Machine-learning estimates, not calculations

crystal  theory  remark  work of separation [J/m²]
P21/c MoO2(100) on Pm-3m RbCaF3(110)  ML-estimated r²SCAN+rVV10  this method failed a lab check: work of separation  1.56
LaNi2(110) covered by LaPb3(100)  ML-estimated r²SCAN+rVV10  -  1.95
InF3(11-20) covered by Nb(100)  ML-estimated r²SCAN+rVV10  this method failed a lab check: work of separation  2.83
Ta2B(101)–Zr(0001) interface  ML-estimated r²SCAN+rVV10  this method has passed no lab check, and failed one on pairs that react  4.46
Sr2Nb5O9(001) covered by AuSn4(010)  ML-estimated r²SCAN+rVV10  -  1.01
cubic PbTiO3(110) covered by CdP2(100)  ML-estimated r²SCAN+rVV10  -  0.89
Imma BaAg2(011) on P6/mmm ZrB2(11-20)  ML-estimated r²SCAN+rVV10  -  1.84
Pna21 MgGeN2(100) on P-3m1 CaZn2As2(10-11)  ML-estimated r²SCAN+rVV10  -  1.13